HfI<sub>4</sub>Lu<sub>3</sub>Te<sub>2</sub> (R-3m) by ML-r²SCAN => bulk modulus 18.9 GPa
melt-quenched amorphous ZrAlPbO<sub>x</sub>N<sub>y</sub> (Zr:Al:Pb = 52:39:9, O:N = 69:31) by ML-r2SCAN+rVV10 (remark: a learned potential made the glass) => formation energy -2.71 eV/atom
Co2GaAl (Fm-3m) by ML-r²SCAN => plasma frequency 4.44 eV
AuZn(110) on a SnO<sub>2</sub>(100) substrate by ML-r2SCAN+rVV10 (remark: this method failed a lab check) => work of separation 1.29 J/m²
Ta12AlFe2Si4 (P21) by ML-r²SCAN => formation energy -0.41 eV/atom
I<sub>6</sub>KPb<sub>2</sub>Rb (P-3) by ML-r2SCAN and r2SCAN+rVV10 => electronic permittivity 4.45
Cu<sub>3</sub>Mg<sub>2</sub>Se<sub>2</sub>Te<sub>2</sub> (I4/mmm) by ML-r²SCAN => shear modulus 23.1 GPa
CsAuCl<sub>3</sub>(001)/ZnO(11-20) by ML-r2SCAN+rVV10 with HSE06 band edges => valence offset (film less substrate) 0.63 eV